Task: estimate the ML-r2SCAN+rVV10 result for amorphous Te88Al12 oxide (remark: a learned potential made the glass).
Answer: formation energy -1.3 eV per atom